Machine-learning estimates.

1. Pb2Sc4Al3 (P-3m1): ML-r²SCAN predicted band gap 0.00 eV
2. Ca6HfS8 (Fm-3m): ML-r²SCAN predicted band gap 2.77 eV
3. Ca3Y3C4 (I41/acd): ML-r²SCAN predicted band gap 0.00 eV
4. Nb6P2C (C2/m): ML-r²SCAN predicted band gap 0.00 eV